Calculated results with some random noise added

We ran approximate HSE06 on N on O's site next to interstitial H in α-Al2O3 (R-3c) and found that its donor level (+/0) above E_v is 0.41 eV.
We ran approximate HSE06 on the nitrogen-vacancy pair (N_O–V_O) in m-hafnium dioxide and found that its acceptor level (0/-) above E_v is 4.79 eV.
We ran approximate HSE06 on the beryllium-silicon pair (Be_C–Si_C) in diamond (carbon) and found that its acceptor level (0/-) above E_v is 4 eV.